film of Fm-3m Al (100) on Pnma SrZrO3 (010)
functional: ML-r2SCAN+rVV10 with HSE06 band edges
remark: this method failed a lab check
electron barrier height: 1.1 eV

film of Fm-3m Cu (110) on F-43m CuCl (110), fit 2
functional: ML-r2SCAN+rVV10 with HSE06 band edges
remark: this method failed a lab check
electron barrier height: 1.4 eV

film of P213 RhSi (111) on F-43m LiZnN (110)
functional: ML-r2SCAN+rVV10 with HSE06 band edges
remark: this method failed a lab check
electron barrier height: 0.5 eV

film of Immm Nb3B4 (001) on Imm2 SrSi6N8 (100)
functional: ML-r2SCAN+rVV10 with HSE06 band edges
remark: this method failed a lab check
electron barrier height: 1.8 eV